Surrogate-model predictions

Formula	Method	Remark	Work of separation W_sep [J/m^2]
TiO(20-1)/YAg(110) stack	ML-estimated r2SCAN+rVV10	-	1.9
TiS2(0001)/MgBe2N2(0001) stack	ML-estimated r2SCAN+rVV10	-	0.5
fcc Co(111)/AlGaN2(110) [wurtzite (10-10)] stack	ML-estimated r2SCAN+rVV10	this method failed a lab check: work of separation	2.3
YIr2(100)/NbP(001) stack	ML-estimated r2SCAN+rVV10	-	4.1